Neural-network predictions for materials that may not exist (not calculations):

CsCd₄P₃ in P4/mmm by ML-DFT-r2SCAN → electronic contribution to the dielectric constant from r2SCAN 9.0
NdScCl₃ in C2/m by ML-DFT-r2SCAN → electronic contribution to the dielectric constant from r2SCAN 7.50
Cd₂HgSe₂S in Cmc2₁ by ML-r2SCAN and r2SCAN+rVV10 → ε_inf 7.31
YCuSe₂ in C2/m by ML-DFT-r2SCAN → ε_inf 8.2